# Learned estimates of DFT results for known or invented materials

Q: What does ML-r²SCAN give for amorphous tellurium zirconium tantalum oxide (Te0.49Zr0.43Ta0.08O2.04) (remark: a learned potential made the glass)?
A: The static relative permittivity is 18.8.

Q: What does ML-r²SCAN give for amorphous zirconium hafnium lanthanum oxide (Zr0.58Hf0.34La0.08O1.96) (remark: a learned potential made the glass)?
A: The static relative permittivity is 22.5.

Q: What does ML-r²SCAN give for amorphous Ti60Si40 oxide (remark: a learned potential made the glass)?
A: The static relative permittivity is 12.0.

Q: What does ML-r²SCAN give for amorphous Sn49As39Ga12 oxide (remark: a learned potential made the glass)?
A: The static relative permittivity is 11.7.

Q: What does ML-r²SCAN give for amorphous Si78Ca22 oxynitride with 22% N (remark: a learned potential made the glass)?
A: The static relative permittivity is 7.09.

Q: What does ML-r²SCAN give for amorphous Si0.76C0.24:H (25 at.% H, 2.101 g/cm3) (remark: a learned potential made the glass)?
A: The static relative permittivity is 12.3.

Task: estimate the ML-r²SCAN result for amorphous tin magnesium gallium oxide (Sn0.49Mg0.28Ga0.23O1.605) (remark: a learned potential made the glass).
Answer: static relative permittivity 13.1

Q: What does ML-r²SCAN give for amorphous Si0.694C0.306:H (28 at.% H, 2.222 g/cm3) (remark: a learned potential made the glass)?
A: The static relative permittivity is 11.3.

Q: What does ML-r²SCAN give for amorphous P-Te-Pb (11 at.% Te and 8 at.% Pb, balance P) (remark: a learned potential made the glass)?
A: The static relative permittivity is 19.4.

Task: estimate the ML-r²SCAN result for amorphous Se-In-Ta (19 at.% In and 9 at.% Ta, balance Se) (remark: a learned potential made the glass).
Answer: static relative permittivity 17.0

Q: What does ML-r²SCAN give for amorphous In-Se-Te-Sb (27 at.% Se, 23 at.% Te and 10 at.% Sb, balance In) (remark: a learned potential made the glass)?
A: The static relative permittivity is 25.4.

Task: estimate the ML-r²SCAN result for amorphous zirconium strontium hafnium oxide (Zr0.56Sr0.22Hf0.22O1.78) (remark: a learned potential made the glass).
Answer: static relative permittivity 19.5

Task: estimate the ML-r²SCAN result for amorphous ITZO (In:Sn:Zn = 41:30:29) (remark: a learned potential made the glass).
Answer: static relative permittivity 15.4

Task: estimate the ML-r²SCAN result for amorphous In42As33Zn25 oxide (remark: a learned potential made the glass).
Answer: static relative permittivity 13.0

Task: estimate the ML-r²SCAN result for amorphous Zr-Mg-O (cation ratio Zr:Mg = 85:15) (remark: a learned potential made the glass).
Answer: static relative permittivity 22.8

Task: estimate the ML-r²SCAN result for amorphous zirconium lanthanum yttrium aluminum oxide (Zr0.46La0.33Y0.12Al0.09O1.73) (remark: a learned potential made the glass).
Answer: static relative permittivity 22.6

Task: estimate the ML-r²SCAN result for amorphous Ca-doped MgO (23 cation % Ca) (remark: a learned potential made the glass).
Answer: static relative permittivity 11.0

Task: estimate the ML-r²SCAN result for amorphous IGTO (Sn:Ga:In = 57:34:9) (remark: a learned potential made the glass).
Answer: static relative permittivity 13.9

Q: What does ML-r²SCAN give for amorphous YAlSiON (21.6 at.% Y, 14.8 at.% Al, 5.9 at.% Si, 39.8 at.% O and 17.9 at.% N) (remark: a learned potential made the glass)?
A: The static relative permittivity is 14.7.

Q: What does ML-r²SCAN give for amorphous germanium tellurium silicon lanthanum oxide (Ge0.43Te0.29Si0.21La0.07O1.965) (remark: a learned potential made the glass)?
A: The static relative permittivity is 9.9.

Task: estimate the ML-r²SCAN result for amorphous aluminum niobium oxide (Al0.64Nb0.36O1.86) (remark: a learned potential made the glass).
Answer: static relative permittivity 13.3

Task: estimate the ML-r²SCAN result for amorphous Sn-Si-S (22 at.% Si and 8 at.% S, balance Sn) (remark: a learned potential made the glass).
Answer: static relative permittivity 24.3

Q: What does ML-r²SCAN give for amorphous Ge-Al (18 at.% Al, balance Ge) (remark: a learned potential made the glass)?
A: The static relative permittivity is 20.0.

Task: estimate the ML-r²SCAN result for amorphous Al62Au38 oxynitride with 12% N (remark: a learned potential made the glass).
Answer: static relative permittivity 11.7

Q: What does ML-r²SCAN give for amorphous AlKSiON (39 at.% Al, 4.2 at.% K, 3.2 at.% Si, 26.8 at.% O and 26.8 at.% N) (remark: a learned potential made the glass)?
A: The static relative permittivity is 9.1.

Q: What does ML-r²SCAN give for amorphous Al71Sr29 oxide (remark: a learned potential made the glass)?
A: The static relative permittivity is 9.5.

Q: What does ML-r²SCAN give for amorphous Mo84B16 oxide (remark: a learned potential made the glass)?
A: The static relative permittivity is 11.9.

Task: estimate the ML-r²SCAN result for amorphous Ge-In-Se-Te (31 at.% In, 24 at.% Se and 7 at.% Te, balance Ge) (remark: a learned potential made the glass).
Answer: static relative permittivity 27.9

Q: What does ML-r²SCAN give for amorphous Si97Ge3 oxide (remark: a learned potential made the glass)?
A: The static relative permittivity is 3.77.

Q: What does ML-r²SCAN give for amorphous Co87Al13 oxide (remark: a learned potential made the glass)?
A: The static relative permittivity is 12.8.

Task: estimate the ML-r²SCAN result for amorphous indium zinc gallium tin oxide (In0.42Zn0.32Ga0.18Sn0.08O1.38) (remark: a learned potential made the glass).
Answer: static relative permittivity 14.6

Q: What does ML-r²SCAN give for amorphous HfBaAlON (16 at.% Hf, 12.7 at.% Ba, 12.3 at.% Al, 50.1 at.% O and 8.8 at.% N) (remark: a learned potential made the glass)?
A: The static relative permittivity is 14.0.